Machine-learning estimates, not calculations

PrOBr(001) with a VN(100) overlayer
functional: surrogate r²SCAN+rVV10
remark: this method failed a lab check: work of separation
work of separation per unit area: 0.46 J m-2

ScAlO3(001) with a ZrS3(001) overlayer
functional: surrogate r²SCAN+rVV10
work of separation per unit area: 0.4 J m-2

Lu2Sn2O7(110) with a cubic ZrO2(110) overlayer
functional: surrogate r²SCAN+rVV10
work of separation per unit area: 2.03 J m-2

RuO2(100) (rutile type) with a Ti(0001) overlayer
functional: surrogate r²SCAN+rVV10
remark: this method has passed no lab check, and failed one on pairs that react
interface separation energy: 7.75 J m-2